Q: What does ML-r2SCAN give for the (010) face of orthorhombic MgAgZn2 intermetallic (Pmmn, no. 59)?
A: The work function Φ is 4.23 eV.

Q: What does ML-r2SCAN give for the (100) surface of RhCuSi (Pnma)?
A: The work function Φ is 4.66 eV.

Task: estimate the ML-r2SCAN result for hexagonal Zr3IrSrGaZn3 (P-6, no. 174).
Answer: plasma energy ħω_p 2.77 eV

Q: What does ML-r2SCAN give for rhombohedral LaMg6Ag intermetallic (R-3m, no. 166)?
A: The bulk modulus B is 42.0 GPa.

Q: What does ML-r2SCAN give for the Be5Au/GaAs(110) contact?
A: The γ_int is 1.05 J m-2.

Q: What does ML-r2SCAN give for a-Al0.4Mg0.37Te0.23O1.285N0.097 (remark: a learned potential made the glass)?
A: The formation energy per atom is -2.52 eV/atom.

Task: estimate the ML-r2SCAN with hybrid band edges result for a-Nb0.6Al0.4O2.1 on top of 4H-SiC (remark: a learned potential made the glass; this method failed a lab check).
Answer: electron tunneling barrier -0.02 eV

Task: estimate the ML-RPBE result for a (01-13)-oriented trigonal LaAlZnCuNi surface (P3m1, no. 156).
Answer: CO adsorption energy (RPBE) -1.48 eV

Q: What does ML-r2SCAN+rVV10 give for a neutral Se vacancy in Cd5Te4Se (I-4) (Se-rich)?
A: The energy of formation is 3.04 eV.

Task: estimate the ML-r2SCAN result for a-(SiO2)0.82(GeO2)0.18 (remark: a learned potential made the glass).
Answer: static relative permittivity 4.07

Q: What does ML-r2SCAN give for tetragonal calcium cobalt germanide CaCoGe3 (I4mm, no. 107)?
A: The predicted bandgap energy is 0.00 eV.

Q: What does ML-r2SCAN+U+rVV10 give for monoclinic Co(NH3)2F2 (C2/m, no. 12)?
A: The modulus of elasticity in shear is 13.9 GPa.

Q: What does ML-r2SCAN give for the Nb impurity in HCP Co at T = 600 K?
A: The grain boundary segregation free energy is -0.49 eV.

Task: estimate the ML-r2SCAN+rVV10 result for Immm V3B4(001) on Fm-3m PbS(100) (remark: this method failed a lab check).
Answer: W_sep 2.59 J m-2

Task: estimate the ML-r2SCAN with HSE06's shift result for amorphous Si46Zr31B23 oxide (remark: a learned potential made the glass; this method failed a lab check).
Answer: predicted optical band gap Eg from the Tauc plot 5.77 eV

Q: What does ML-r2SCAN give for Mo3Pd in contact with a-Al2O3 (remark: a learned potential made the glass)?
A: The unrelaxed work of adhesion is 1.77 J m-2.